{"compound": "Ba2CaAl2P4", "space_group": "C2/m", "system": "Mg on Al's site, in the growth that favours it most", "method": "ML-r2SCAN+rVV10 with HSE06 band edges", "remark": "further charges may be stable", "formation energy with Fermi level in mid gap [eV]": 0.25}
{"compound": "Ga7AlO12", "space_group": "P-1, #2", "system": "hydrogen in an interstitial position", "method": "an ML model of the study of a defect (r2SCAN, against HSE06's band edges)", "remark": "further charges may be stable", "defect's formation energy in mid-gap, under the growth that favours it [eV]": 0.18}
{"compound": "SnSeTe", "space_group": "P3m1", "system": "Te on Sn's site, in the growth that favours it most", "method": "ML-r2SCAN+rVV10 with HSE06 band edges", "remark": "further charges may be stable", "formation energy with Fermi level in mid gap [eV]": 0.53}
{"compound": "Mg2Pa2O7", "space_group": "Cmmm, #65", "system": "sodium in an interstitial position", "method": "an ML model of the study of a defect (r2SCAN, against HSE06's band edges)", "remark": "further charges may be stable", "defect's formation energy in mid-gap, under the growth that favours it [eV]": -0.10}
{"compound": "LaClS2", "space_group": "P21/c", "system": "Cl vacancy, in the growth that favours it most", "method": "ML-r2SCAN with HSE06 band edges", "remark": "further charges may be stable", "formation energy with Fermi level in mid gap [eV]": 1.14}
{"compound": "TmAgSe2", "space_group": "P212121, #19", "system": "vacant selenium site, in the growth that favours it most", "method": "ML-r2SCAN with HSE06 band edges", "remark": "further charges may be stable", "formation energy with Fermi level in mid gap [eV]": 2.61}
{"compound": "KPO3NH3", "space_group": "P21/c", "system": "Br on O's site, in the growth that favours it most", "method": "ML-r2SCAN with HSE06 band edges", "remark": "further charges may be stable", "formation energy with Fermi level in mid gap [eV]": 2.16}
{"compound": "CsDyS2", "space_group": "R-3m", "system": "P on S's site, in the growth that favours it most", "method": "ML-r2SCAN+rVV10 with HSE06 band edges", "remark": "further charges may be stable", "formation energy with Fermi level in mid gap [eV]": 1.46}
{"compound": "BaSrCrRuO6", "space_group": "F-43m, #216", "system": "indium at the ruthenium position, in the growth that favours it most", "method": "ML-r2SCAN with HSE06 band edges", "remark": "further charges may be stable", "formation energy with Fermi level in mid gap [eV]": 0.72}
{"compound": "ErVO4", "space_group": "I41/a, #88", "system": "hydrogen in an interstitial position", "method": "an ML model of the study of a defect (r2SCAN, against HSE06's band edges, with one trapped carrier's self-interaction removed)", "remark": "further charges may be stable", "defect's formation energy in mid-gap, under the growth that favours it [eV]": 0.36}
{"compound": "LaTaO4", "space_group": "P21/c, #14", "system": "hafnium at the tantalum position", "method": "an ML model of the study of a defect (r2SCAN, against HSE06's band edges)", "remark": "further charges may be stable", "defect's formation energy in mid-gap, under the growth that favours it [eV]": -0.20}
{"compound": "BaLi2O2", "space_group": "I41/amd, #141", "system": "magnesium at the lithium position, in the growth that favours it most", "method": "ML-r2SCAN with HSE06 band edges", "remark": "further charges may be stable", "formation energy with Fermi level in mid gap [eV]": -0.29}
{"compound": "WS2", "space_group": "P63/mmc, #194", "system": "phosphorus at the sulfur position, in the growth that favours it most", "method": "ML-r2SCAN+rVV10 with HSE06 band edges", "remark": "further charges may be stable", "formation energy with Fermi level in mid gap [eV]": 0.45}
{"compound": "Hg3ZnS4", "space_group": "P-43m, #215", "system": "sulfur on the mercury site, in the growth that favours it most", "method": "ML-r2SCAN+rVV10 with HSE06 band edges", "remark": "further charges may be stable", "formation energy with Fermi level in mid gap [eV]": 1.57}
{"compound": "Al2SnO4", "space_group": "Ama2, #40", "system": "vanadium in an interstitial position", "method": "an ML model of the study of a defect (r2SCAN, against HSE06's band edges, with one trapped carrier's self-interaction removed)", "remark": "further charges may be stable", "defect's formation energy in mid-gap, under the growth that favours it [eV]": 3.01}
{"compound": "Na3LiY4S6O2", "space_group": "P21", "system": "La on Y's site, in the growth that favours it most", "method": "ML-r2SCAN with HSE06 band edges", "remark": "further charges may be stable", "formation energy with Fermi level in mid gap [eV]": 0.19}
{"compound": "CdZnS2", "space_group": "P-4m2, #115", "system": "phosphorus at the sulfur position", "method": "an ML model of the study of a defect (r2SCAN, against HSE06's band edges)", "remark": "further charges may be stable", "defect's formation energy in mid-gap, under the growth that favours it [eV]": 1.04}
{"compound": "BiGa2S4", "space_group": "P4/nnc, #126", "system": "nitrogen at the sulfur position, in the growth that favours it most", "method": "ML-r2SCAN with HSE06 band edges", "remark": "further charges may be stable", "formation energy with Fermi level in mid gap [eV]": 1.97}
{"compound": "BiCo2GaS6", "space_group": "P21/m, #11", "system": "vacant sulfur site, in the growth that favours it most", "method": "ML-r2SCAN+rVV10 with HSE06 band edges", "remark": "further charges may be stable", "formation energy with Fermi level in mid gap [eV]": 1.27}
{"compound": "SiO2", "space_group": "P3221, #154", "system": "hydrogen in an interstitial position, in the growth that favours it most", "method": "ML-r2SCAN with HSE06 band edges", "remark": "further charges may be stable", "formation energy with Fermi level in mid gap [eV]": 1.90}
{"compound": "Zn2SnSiAs4", "space_group": "I-4, #82", "system": "gold at the zinc position", "method": "an ML model of the study of a defect (r2SCAN, against HSE06's band edges)", "remark": "further charges may be stable", "defect's formation energy in mid-gap, under the growth that favours it [eV]": 0.71}
{"compound": "Ag2In2TeSe3", "space_group": "C2", "system": "N on Te's site, in the growth that favours it most", "method": "ML-r2SCAN+rVV10 with HSE06 band edges", "remark": "further charges may be stable", "formation energy with Fermi level in mid gap [eV]": 3.38}
{"compound": "Ca4As2O9", "space_group": "P-3c1, #165", "system": "vacant oxygen site, in the growth that favours it most", "method": "ML-r2SCAN with HSE06 band edges", "remark": "further charges may be stable", "formation energy with Fermi level in mid gap [eV]": 1.53}
{"compound": "Sr3WO6", "space_group": "R-3, #148", "system": "sodium at the strontium position, in the growth that favours it most", "method": "ML-r2SCAN with HSE06 band edges", "remark": "further charges may be stable", "formation energy with Fermi level in mid gap [eV]": 0.48}
{"compound": "TiO2", "space_group": "C2/m", "system": "Tb on Ti's site, in the growth that favours it most", "method": "ML-r2SCAN with HSE06 band edges", "remark": "further charges may be stable", "formation energy with Fermi level in mid gap [eV]": 2.08}
{"compound": "LiMgInSe2S", "space_group": "C2, #5", "system": "vacant lithium site, in the growth that favours it most", "method": "ML-r2SCAN+rVV10 with HSE06 band edges", "remark": "further charges may be stable", "formation energy with Fermi level in mid gap [eV]": 0.86}
{"compound": "BiAl3Te6", "space_group": "P21/m, #11", "system": "tin at the bismuth position, in the growth that favours it most", "method": "ML-r2SCAN+rVV10 with HSE06 band edges", "remark": "further charges may be stable", "formation energy with Fermi level in mid gap [eV]": -0.06}
{"compound": "Mg2In2Se4S", "space_group": "P-3m1, #164", "system": "sulfur on the selenium site, in the growth that favours it most", "method": "ML-r2SCAN with HSE06 band edges", "remark": "further charges may be stable", "formation energy with Fermi level in mid gap [eV]": -0.01}
{"compound": "Ba2VP3", "space_group": "Cmce", "system": "V vacancy, in the growth that favours it most", "method": "ML-r2SCAN with HSE06 band edges", "remark": "further charges may be stable", "formation energy with Fermi level in mid gap [eV]": 1.25}
{"compound": "MgSiAsN", "space_group": "Cc, #9", "system": "vacant silicon site, in the growth that favours it most", "method": "ML-r2SCAN with HSE06 band edges", "remark": "further charges may be stable", "formation energy with Fermi level in mid gap [eV]": 4.42}
{"compound": "ScGaS3", "space_group": "R3m, #160", "system": "vacant gallium site, in the growth that favours it most", "method": "ML-r2SCAN with HSE06 band edges", "remark": "further charges may be stable", "formation energy with Fermi level in mid gap [eV]": 1.74}
{"compound": "MgGeO3", "space_group": "C2/c", "system": "interstitial H, in the growth that favours it most", "method": "ML-r2SCAN with HSE06 band edges", "remark": "further charges may be stable", "formation energy with Fermi level in mid gap [eV]": 0.45}